Sr impurity in Ni at T = 600 K
functional: ML-r2SCAN meta-GGA
free energy of segregation to grain boundaries: -2.2 eV

Cl impurity in Al at T = 550 K
functional: ML-r2SCAN meta-GGA
free energy of segregation to grain boundaries: -1.4 eV

Be impurity in Co at T = 800 K
functional: ML-r2SCAN meta-GGA
free energy of segregation to grain boundaries: -0.3 eV

As in Al at 450 K
functional: ML-r2SCAN meta-GGA
free energy of segregation to grain boundaries: -0.5 eV

Pd impurity in Ta at T = 400 K
functional: ML-r2SCAN meta-GGA
free energy of segregation to grain boundaries: -0.6 eV

Ca impurity in Co at T = 550 K
functional: ML-r2SCAN meta-GGA
free energy of segregation to grain boundaries: -1.5 eV

Ir impurity in Ti at T = 650 K
functional: ML-r2SCAN meta-GGA
free energy of segregation to grain boundaries: -0.5 eV

K impurity in Pd at T = 500 K
functional: ML-r2SCAN meta-GGA
free energy of segregation to grain boundaries: -1.0 eV

Pb impurity in Rh at T = 650 K
functional: ML-r2SCAN meta-GGA
free energy of segregation to grain boundaries: -0.9 eV

S impurity in Ni at T = 850 K
functional: ML-r2SCAN meta-GGA
free energy of segregation to grain boundaries: -1.2 eV

Au impurity in Ti at T = 700 K
functional: ML-r2SCAN meta-GGA
free energy of segregation to grain boundaries: -0.3 eV

S in Cu at 750 K
functional: ML-r2SCAN meta-GGA
free energy of segregation to grain boundaries: -0.9 eV

Bi impurity in Mo at T = 550 K
functional: ML-r2SCAN meta-GGA
free energy of segregation to grain boundaries: -1.6 eV

Ta in Pd at 550 K
functional: ML-r2SCAN meta-GGA
free energy of segregation to grain boundaries: -0.1 eV

Pb impurity in Ir at T = 550 K
functional: ML-r2SCAN meta-GGA
free energy of segregation to grain boundaries: -1.3 eV

Au impurity in Pd at T = 650 K
functional: ML-r2SCAN meta-GGA
free energy of segregation to grain boundaries: -0.2 eV

O in Pd at 800 K
functional: ML-r2SCAN meta-GGA
free energy of segregation to grain boundaries: -0.5 eV

magnesium in hexagonal close-packed cobalt at 450 K
functional: ML-r2SCAN meta-GGA
free energy of segregation to grain boundaries: -0.5 eV

Se impurity in Mo at T = 450 K
functional: ML-r2SCAN meta-GGA
free energy of segregation to grain boundaries: -1.5 eV

As impurity in Cu at T = 800 K
functional: ML-r2SCAN meta-GGA
free energy of segregation to grain boundaries: -0.6 eV

Mg impurity in Pt at T = 750 K
functional: ML-r2SCAN meta-GGA
free energy of segregation to grain boundaries: 0.0 eV

O impurity in Mo at T = 750 K
functional: ML-r2SCAN meta-GGA
free energy of segregation to grain boundaries: -2.7 eV

Co impurity in Ti at T = 650 K
functional: ML-r2SCAN meta-GGA
free energy of segregation to grain boundaries: -0.7 eV

O impurity in Pt at T = 600 K
functional: ML-r2SCAN meta-GGA
free energy of segregation to grain boundaries: -0.5 eV